Estimates only: a machine-learned model predicted what each named method would give, and no value below is a calculation or measurement. Some random noise has been added.

According to surrogate HSE06, the binding energy (separated minus paired, all defects neutral) for Mg substituting for Ge immediately neighbouring the Zr-on-Si substitution in SiGe, ordered as zinc blende (the real alloy is random) equals about 2.5 eV.
The entry for Bi(0001)/TiSi(210) (FeB structure) with Mg impurities at 4.8e14 cm⁻² between film and substrate (remark: this method has passed no lab check, and failed one on pairs that react) records the surrogate r2SCAN+rVV10 interfacial work of separation as about 1.5 J/m2.
The table lists the surrogate r2SCAN segregation energy (energy change on moving the dopant from inside the semiconductor to its most stable interface site) for an interface between Ta and Si(001) containing interstitial Cr (remark: an idealized interface) as -2.8 eV.
Evaluating the segregation energy (best interface site versus semiconductor bulk, negative values favour pile-up) for W at an interstitial site at the interface that Ge(111) forms with NiSi (MnP type) (remark: an idealized interface) with surrogate r2SCAN gives about -2.6 eV.
Turning to a defect pair in In2O3 (Ia-3) with Sb occupying one In site next to the H interstitial (remark: all defects neutral), the surrogate HSE06 defect-defect binding energy amounts to -0.41 eV.
Surrogate r2SCAN predicts the best-site segregation energy (interface minus semiconductor interior) for Ti at an interstitial site at the plane of contact between V2B3 and Si(001) (remark: an idealized interface) to be about -2.5 eV.
For Mg at a site normally held by Si directly beside the O-on-Ge substitution in SiGe (F-43m), the surrogate HSE06 neutral-pair binding energy (positive when the pair is more stable than its separate neutral parts) is 2.41 eV.
The entry for RuAl(110) on Al2O3(100) (β-gallia structure) with 10.2 Si atoms per square nanometre between them (remark: this method failed a lab check: a work of adhesion's change between two substrates) records the surrogate r2SCAN+rVV10 work of separation after relaxation as 0.4 J/m².
